KBr(001) with a Sb(0001) overlayer was studied in ML-r2SCAN+rVV10 with HSE06 band edges, where its n-type barrier height equals 3.12 eV.
Within ML-r²SCAN, ScBeGeO3N in P6_3/m is found to have a B0 of 165 GPa.
The (210) facet of AlCoO3 in P2_1/c was studied in ML-r²SCAN, where its surface energy σ equals 2.08 J m-2.
An isolated Tl solute atom in Ni in Fm-3m was studied in ML-r²SCAN, where its heat of solution with respect to the pure elemental solute equals 1.56 eV.
B migration by the vacancy mechanism in AlB2P3 in Imm2 (charge: 2, path: the easiest) was studied in ML-r2SCAN on a learned potential's paths, where its migration barrier Em equals 3.05 eV.
The (304) facet of Pd3NbTa2 in Pmma was studied in ML-r²SCAN, where its E_vac − EF equals 4.59 eV.
Zn9Ca8Si7O31 in P4/n was studied in ML-HSE06, where its low-frequency dielectric constant equals 10.6.
Within ML-r2SCAN+U, Cu7Ba5K7O12 in Cm is found to have a B0 of 46.3 GPa.